Estimated by a model fitted to DFT

tetragonal Cu₂CdSiTe₄(110) with a cubic ThN(100) overlayer
functional: estimated r2SCAN+rVV10
remark: this method failed a lab check: work of separation
interfacial work of separation: 1.14 J/m^2

fcc Rh(111) with a cubic HoTl(100) overlayer
functional: estimated r2SCAN+rVV10
interfacial work of separation: 4.52 J/m^2

cubic ScAl₃(100) with a cubic ScPt₃(111) overlayer
functional: estimated r2SCAN+rVV10
interfacial work of separation: 3.98 J/m^2

cubic CsF(100) with a tetragonal GeO₂(110) overlayer
functional: estimated r2SCAN+rVV10
interfacial work of separation: 0.48 J/m^2